Surrogate-model predictions for known or invented materials

Cd3BeSe4 (space group I-42m); ML-r2SCAN+rVV10; mh*: 0.75 m₀
CsInTe2 (space group I4/mcm); ML-r2SCAN+rVV10; mh*: 0.88 m₀
Cd(AsO3)(OH)·H2O (space group Pbca); ML-r2SCAN+rVV10; mh*: 6.7 m₀
Zr2(VO4)2(CrO4) (space group Cc); ML-r2SCAN meta-GGA; mh*: 6.4 m₀
LaFeF6 (space group Pmm2); ML-r2SCAN+U; mh*: 9.5 m₀
Bi2CoSnO6 (space group R3); ML-r2SCAN+U; mh*: 5.2 m₀
HgCdTeS (space group P-1); ML-r2SCAN+rVV10; mh*: 0.54 m₀
CaCd2S3 (space group R-3); ML-r2SCAN+rVV10; mh*: 1.16 m₀
CaAu2(SeO4)4 (space group C2/m); ML-r2SCAN meta-GGA; mh*: 5.7 m₀
Cs2KNa3Li3P21 (space group P-1); ML-r2SCAN, without spin-orbit coupling, averaged at 300 K; mean hole effective mass mh*: 3.4 m₀
Ba3FeIrO6 (space group R-3c); ML-r2SCAN+U; mh*: 5.1 m₀
BaAl2Si2O8 (space group C2/c); ML-r2SCAN meta-GGA; mh*: 14.2 m₀
RhSbSe (space group P21); ML-r2SCAN meta-GGA; mh*: 0.43 m₀
Co(CO3)(O2) (space group P1); ML-r2SCAN+U+rVV10; mh*: 16.9 m₀
C11H13N2O5PCd (space group P21); ML-r2SCAN+rVV10; mh*: 6.3 m₀
Ca3Ge2O7 (space group Cmcm); ML-r2SCAN meta-GGA; mh*: 2.89 m₀